Surrogate-model predictions

crystal & symmetry & system & theory & remark & result \\
\hline
monoclinic hafnium oxide & - & pair made of interstitial vanadium and a substitutional indium impurity at the hafnium site & ML-estimated hybrid DFT (HSE06) & shallow levels aren't counted & E_c − ε(2−/−) 0.63 eV \\
alpha-alumina & #167 & pair made of a substitutional lithium impurity at the aluminum site and a substitutional carbon impurity at the oxygen site & ML-predicted hybrid DFT (HSE06) & - & binding energy (C_O (q = +3) + Li_Al (q = -2) ⇌ (C_O–Li_Al) (q = +1), energy released on pairing) 3.62 eV \\
HZO (HfZrO4) & #7 & pair made of interstitial manganese and a substitutional fluorine impurity at the oxygen site, an ordered alloy & estimated hybrid DFT (HSE06) & - & binding energy (F_O (q = -1) + Mn_i (q = -3) ⇌ (F_O–Mn_i) (q = -4), energy released on pairing) 0.69 eV \\
4H-silicon carbide & - & pair made of a substitutional fluorine impurity at the silicon site and a substitutional beryllium impurity at the silicon site & ML-estimated hybrid DFT (HSE06) & - & binding energy (neutral defects, energy released on pairing) 3.59 eV \\
rutile germanium dioxide & #136 & carbon–vacancy pair moving on the oxygen sublattice, 2+ charge state & ML-DFT (r2SCAN) & - & migration barrier 2.54 eV \\
alpha-quartz SiO2 & P3221 & N on O's site next to a vacancy of Si & surrogate hybrid DFT (HSE06) & - & binding energy (N_O (q = -1) + Vac_Si (q = -2) ⇌ (N_O–Vac_Si) (q = -3), energy released on pairing) 1.03 eV \\
diamond cubic Si & Fd-3m & Ag on Si's site next to Pd on Si's site & surrogate hybrid DFT (HSE06) & - & binding energy (Ag_Si (q = 0) + Pd_Si (q = 0) ⇌ (Ag_Si–Pd_Si) (q = 0), energy released on pairing) 1.58 eV \\
monoclinic ZrO2 & P21/c & Fe on Zr's site next to Ga on Zr's site & estimated hybrid DFT (HSE06) & shallow levels aren't counted & ε(0/+) − E_v 0.8 eV \\